# ML estimates for possibly hypothetical materials

| Crystal | Space group | System | Theory | Remark | Result |
|---|---|---|---|---|---|
| Ca2BaO3 | P-3m1 | H interstitial (H_i) | an ML model of the study of a defect (r2SCAN, against HSE06's band edges) | further charges may be stable | defect formation energy at mid-gap under the most favorable growth conditions 0.6 eV |
| β-In0.5Ga1.5O3/β-Al1.25Ga0.75O3 on β-Ga2O3(010) | - | - | an ML model of a dielectric-dependent hybrid with spin–orbit coupling | this method failed a lab check | conduction band offset Ec(β-Al1.25Ga0.75O3) − Ec(β-In0.5Ga1.5O3) 1.8 eV |
| interface between CuSe2 and SiGe(100) | - | - | ML-r2SCAN with HSE06 band edges | this method failed a lab check | n-type barrier height 0.5 eV |
| interface between Rh(001) and LaOBr(001) (matlockite type) | - | - | ML-r2SCAN+rVV10 with HSE06 band edges | - | n-type barrier height 1.7 eV |
| CuCo2Sc2(201) slab | P4/mbm | - | ML-RPBE | - | E_ads(C) from RPBE 1.6 eV |
| ordered In0.625Ga0.25Al0.125P(112) slab | I-4m2 | - | ML-DFT (r2SCAN) | - | γ_surf 0.8 J/m2 |
| amorphous SiO2/HfO2 with an oxide layer of 75% Ho and 25% Ag | - | - | ML-DFT (r2SCAN) | a learned potential made the glass; this method failed a lab check; the HfO2 is largely crystalline | threshold voltage shift -0.66 V |
| Ba3ZnPdO6 | R-3c | at 300 K | ML-DFT (r2SCAN) | - | lattice thermal conductivity κl in the absence of isotopic disorder 2.6 W/m·K |
| a-P0.8Mg0.2O2.2/4H-SiC insulator-semiconductor interface | - | - | ML-r2SCAN with hybrid band edges | a learned potential made the glass; this method failed a lab check | conduction band offset Ec(P0.8Mg0.2O2.2) − Ec(4H-SiC) 4.4 eV |
| K5Ag4Te4 | I4/m | neutral Ag vacancy, Ag-rich | ML-r2SCAN+rVV10 | - | E_f 0.1 eV |
| HfRbAsS(0001) slab | R3m | from the bulk band edges | ML-hybrid DFT (HSE06) | - | ionisation energy 1.7 eV |
| α-tungsten | - | Zr as a dilute alloying solute | ML-DFT (r2SCAN) | - | heat of solution ΔH_sol from the pure element 0.1 eV |
| body-centered cubic Mo(110) deposited on cubic SrS(100) | - | - | ML-r2SCAN+rVV10 | this method failed a lab check | work per unit area to separate the interface into two free surfaces 1.1 J/m2 |
| Mg2MnTi3O8 | P213 | O vacancy | ML-r2SCAN with HSE06 band edges | further charges may be stable | (+/0) charge transition level above the VBM 1.2 eV |
| Hf3Al4C6 | R-3m | - | ML-DFT (r2SCAN) | - | direction-averaged coefficient of linear thermal expansion (CLTE) at 300 K 6 ppm/K |
| orthorhombic Cr3C2(001)/cubic Y2O3(110) contact | - | - | ML-r2SCAN+rVV10 with HSE06 band edges | this method failed a lab check | n-type barrier height 1.5 eV |
| Ag(100)/1L-ZrSe2 junction | - | - | ML-r2SCAN+rVV10 with HSE06 band edges | this method failed a lab check | n-type barrier height 0.2 eV |
| Ca4B2IrO10(010) slab | Pccn | - | ML-DFT (r2SCAN) | - | ionisation energy 5.1 eV |
| Mo2WSe2O4 | P3m1 | - | ML-hybrid DFT (HSE06) | - | ε_inf 9 |
| interface between V(110) and ZnO(10−10) (wurtzite type) | - | - | ML-r2SCAN+rVV10 | this method failed a lab check | reversible work per unit area to separate the interface into two free surfaces 2.9 J/m2 |
| Ni37MnO38 | R-3 | - | ML-hybrid DFT (HSE06) | - | estimated band gap Eg 3.8 eV |
| GaBe3ThF13(112) slab | P-4m2 | - | ML-DFT (r2SCAN) | - | ionisation energy 9.9 eV |
| Cr2CaTeO6 | R3 | - | ML-DFT (r2SCAN) | - | hole effective mass mh* 8 m0 |
| C54 RuAl2(001) deposited on hexagonal MoSe2(0001) | - | - | ML-r2SCAN+rVV10 | this method failed a lab check | work per unit area to separate the interface into two free surfaces 0.8 J/m2 |